Estimates, from a fitted model

For each compound: ML-estimated enthalpy of formation from the elements [eV/atom]; ML-estimated compression modulus [GPa]; ML-estimated melting temperature [kelvin]; ML-estimated coefficient of thermal conductivity [W m⁻¹ K⁻¹]
R-3c RbSn2(VO4)3 is -2.23, 53, 1411, 3.29
Yb3In5 is -0.54, 52, 1240, 15.8
In6Cl7 is -0.96, 17.1, 476, 0.61
KCdBr3 is -1.48, 20.2, 703, 0.56
Gd1.63Y0.37O3 is -3.82, 137, 2538, 4.44
Fm-3m LiFeN2 is -0.40, 120, 1326, 22.9
Y3Mn4Al15GaRh3 is -0.57, 112, 1520, 11.5
barium zirconium selenide (Pnma) is -1.90, 61, 1690, 0.87
AlCCaFO4 is -2.96, 96, 1397, 3.22
Ca2ZnGe2S6O is -1.39, 52, 1215, 1.28
CaFeSiO4F is -2.93, 118, 1520, 4.58
Al2MnGa is -0.22, 101, 1095, 17.2
zirconium sesquioxide is -3.36, 182, 2273, 9.0
Rb11O3 is -0.70, 6.0, 593, 9.0
Ho3Tm5O12 is -3.92, 149, 2556, 5.4
P2_1/m Na2Ru3O7 is -1.40, 91, 1294, 4.50